These calculated values have been blurred a little, so none is exact

1. HfO2 (Pca21), Y on Hf's site next to Zr on Hf's site: approximate HSE06 binding energy of the pair in charge state -1 0.25 eV